orthorhombic FeCd3ScSe5 [No. 51] by ML-r2SCAN -> formation energy per atom -0.9 eV per atom
monoclinic C9H6BrClS [No. 14] by ML-r2SCAN+rVV10 -> formation energy per atom 0.0 eV per atom
tetragonal CuInY2O [No. 123] by ML-r2SCAN -> formation energy per atom -1.4 eV per atom
rhombohedral BePt9Ir7Si7 [No. 160] by ML-r2SCAN -> formation energy per atom -0.7 eV per atom